# Neural-network predictions for real and hypothetical materials (not calculations)

[ML-r2SCAN] intermetallic Tb2Ag2Rh (#127), Rh_Ag–Ag_Rh double antisite, charge: 0: energy to exchange two nearby atoms = 0.42 eV
[ML-PBEsol] tantalum arsenide Ta3As (#86): resistivity at 300 K = 160 μΩ cm
[ML-HSE06] magnesium zinc selenide MgZn2Se3 (#36): predicted band gap = 2.89 eV
[ML-r2SCAN+rVV10] amorphous titanium zirconium oxide (Zr/(Ti+Zr) = 0.21) (remark: a learned potential made the glass): density = 4.30 g/cm³
[ML-r2SCAN+rVV10] potassium fluoride (100) [Fm-3m]/cobalt(100) [Fm-3m] stack (remark: this method failed a lab check): work of separation = 0.54 J/m²
[ML-r2SCAN] yttrium carbide Y3C2 (#12): shear modulus = 42.5 GPa
[ML-r2SCAN] YAsO4 (#14) (remark: without LO-TO splitting): top optical phonon = 907 cm⁻¹
[ML-r2SCAN+rVV10] CsScTeSe (#164) (remark: without LO-TO splitting): top optical phonon = 250 cm⁻¹
[ML-r2SCAN] I in Al at 750 K: free energy of segregation to grain boundaries = -1.77 eV
[ML-r2SCAN+rVV10] manganese bismuth antimonide Mn4BiSb3 (#10): shear modulus = 31.3 GPa
[an ML model of the study of adsorption in HSE06 (starting from r2SCAN's structures)] Ba4V2O9 (P-1), (001) surface: adsorption energy of Cl by HSE06 = -0.18 eV
[ML-r2SCAN+rVV10] ordered MnTe0.25S0.75 (#215): mean lattice thermal conductivity with one isotope of each element at 300 K by the Boltzmann equation in r2SCAN = 5.4 W/(m K)
[ML-r2SCAN] amorphous Sr53Si26Al15Y6 oxide (remark: a learned potential made the glass): formation energy = -3.23 eV/atom
[ML-r2SCAN] intermetallic Mo3Mn2Hg (#123): predicted band gap = 0.00 eV
[an ML model of a dielectric-dependent hybrid with spin–orbit coupling] BiGaO3/strontium titanate, strained to SrTiO3 (001) (remark: this method failed a lab check): hole barrier from the first layer into the second = 0.65 eV
[ML-PBEsol] intermetallic TiWRu2 (#225), (211) face: surface energy = 2.53 J/m²
[ML-r2SCAN] a-Y0.5Si0.5Ox (remark: a learned potential made the glass): formation energy = -3.38 eV/atom
[ML-r2SCAN+rVV10 with HSE06 band edges] I41/a BaAu2O4(110) on P63mc CdS(0001)B, fit 3: valence offset (film less substrate) = -0.25 eV
[ML-HSE06] intermetallic SrLaAgGa (#216): predicted band gap = 0.00 eV
[ML-r2SCAN] Pd5Zn2As (Pbam): bulk modulus = 159 GPa
[ML-r2SCAN+rVV10 with HSE06 band edges] rhenium(10-10)–ML bismuth oxyiodide interface (remark: this method failed a lab check): electron barrier = -0.52 eV
[an ML model of a dielectric-dependent hybrid with spin–orbit coupling] β-Ga2O3/β-Al1.5In0.5O3 on β-Al0.25In0.5Ga1.25O3(010) (remark: this method failed a lab check): electron barrier from the first layer into the second = 0.87 eV
[ML-r2SCAN+rVV10 with HSE06 band edges] Nb3Te4(10-10) [P63/m] on BaAgSb(0001) [P63/mmc] (remark: this method failed a lab check): electron barrier = 0.60 eV
[ML-r2SCAN+U] calcium lead titanium oxide CaPbTi2O6 (#38): bulk modulus = 100 GPa
[ML-r2SCAN] Sn2Te2Se (#166): bulk modulus = 24.4 GPa
[ML-r2SCAN] RuB2 on F-terminated diamond(001): interface energy = -1.97 J/m²
[ML-r2SCAN+rVV10] silver metasilicate (001) [P212121]/zinc orthostannate (010) [Imma] [spinel (110)] stack (remark: this method failed a lab check): work of separation = 1.91 J/m²
[ML-r2SCAN] NbNi3/cadmium sulfide (10-10) interface: interface energy = 0.85 J/m²
[ML-r2SCAN] lanthanum silver tantalum oxide LaAgTa2O7 (#91): mean electron mass = 0.71 electron masses
[ML-HSE06 with spin–orbit coupling] In0.1875Al0.6875Ga0.125N/In0.125Al0.375Ga0.5N, strained to In0.375Al0.625N (10−10) (remark: this method failed a lab check): hole barrier from the first layer into the second = -0.13 eV
[ML-HSE06] indium selenide In2Se3 (#70), Cr substitutional on In (remark: further charges may be stable): transition level above valence band (+1/0) = 0.07 eV
[ML-r2SCAN] Mn2H6C6N7O2 (P21/m): static permittivity = 5.24